Estimates from a network trained on simulations for known or invented materials (not calculations).

Calculations on cubic Fr2AgSbBr6 [Fm-3m] with ML-r2SCAN+rVV10 shifted to the HSE06 gap yield a refractive index at 589 nm of 2.64.
With ML-r2SCAN shifted to the HSE06 gap, we obtain for orthorhombic potassium thioarsenate (K3AsS4) [Fdd2] a refractive index at 589 nm of 2.03.
With ML-r2SCAN shifted to the HSE06 gap, we obtain for AgHg2AlS4 [I-4] a refractive index at 589 nm of 2.78.
With ML-r2SCAN shifted to the HSE06 gap, we obtain for hexagonal Li3OsN3 [P6_3/m] a refractive index at 589 nm of 2.57.
Calculations on rhombohedral CaSbS2I [R3m] with ML-r2SCAN shifted to the HSE06 gap yield a refractive index at 589 nm of 3.18.
Calculations on monoclinic SrCoSeO6 [C2] with ML-r2SCAN+U shifted to the HSE06 gap yield a refractive index at 589 nm of 2.24.
With ML-r2SCAN+rVV10 shifted to the HSE06 gap, we obtain for rhombohedral GdTlS2 [R-3m] a refractive index at 589 nm of 2.82.
Calculations on orthorhombic LaSr2VN4 [Pmn2_1] with ML-r2SCAN shifted to the HSE06 gap yield a refractive index at 589 nm of 2.55.
Calculations on monoclinic SrPu(PSe4)2 [C2/m] with ML-r2SCAN shifted to the HSE06 gap yield a refractive index at 589 nm of 2.62.
With ML-r2SCAN shifted to the HSE06 gap, we obtain for monoclinic CuNi2PO6 [C2/c] a refractive index at 589 nm of 2.31.
With ML-r2SCAN shifted to the HSE06 gap + SOC, we obtain for hexagonal Sn5(PO4)3Br [P6_3/m] a refractive index at 589 nm of 2.11.
With ML-r2SCAN shifted to the HSE06 gap, we obtain for rhombohedral FrNaGa2H8 [R-3] a refractive index at 589 nm of 1.69.